La<sub>3</sub>Pt<sub>8</sub>Ga<sub>3</sub> (space group #71)
functional: ML-r2SCAN+rVV10
shear modulus: 41.3 GPa